ML estimates for materials that may not exist (not calculations):

When a ScPt3 contact to Ga2AsSb(110) is calculated with ML-r2SCAN, the interfacial energy γ is 0.4 J m⁻².
We ran ML-r2SCAN on ZrPd3 on GaSb(001) and found that its interfacial energy γ is 0.8 J m⁻².
We ran ML-r2SCAN on TaIr on Ge(110) and found that its interfacial energy γ is 1.0 J m⁻².
When Sc3In on ZnO(0001) is calculated with ML-r2SCAN, the interfacial energy γ is -6.9 J m⁻².
When a LuSi contact to ZnS(110) is calculated with ML-r2SCAN, the interfacial energy γ is -1.2 J m⁻².
When Ti5Ge3 on AlGaN2(000-1) is calculated with ML-r2SCAN, the interfacial energy γ is 0.5 J m⁻².
We ran ML-r2SCAN on an IrO2 contact to β-Ga2O3(-201) and found that its interfacial energy γ is 1.6 J m⁻².
When a Hf2Ga3 contact to InP(110) is calculated with ML-r2SCAN, the interfacial energy γ is 0.6 J m⁻².
We ran ML-r2SCAN on a HfC contact to AlN(10-10) and found that its interfacial energy γ is 2.6 J m⁻².
When a Ta2Ni contact to Si(100) is calculated with ML-r2SCAN, the interfacial energy γ is 0.2 J m⁻².
When a Sc3CoC4 contact to AlGaAs2(110) is calculated with ML-r2SCAN, the interfacial energy γ is 0.1 J m⁻².
We ran ML-r2SCAN on a ScNi2Ga contact to AlGaN2(10-10) and found that its interfacial energy γ is 0.3 J m⁻².
We ran ML-r2SCAN on a RhPb contact to InGaAs2(110) and found that its interfacial energy γ is 0.4 J m⁻².
When Sc on AlAs(001) is calculated with ML-r2SCAN, the interfacial energy γ is -1.8 J m⁻².
When a V3Pd contact to 4H-SiC(000-1) is calculated with ML-r2SCAN, the interfacial energy γ is 1.4 J m⁻².
When a RuSb contact to 4H-SiC(0001) is calculated with ML-r2SCAN, the interfacial energy γ is 1.3 J m⁻².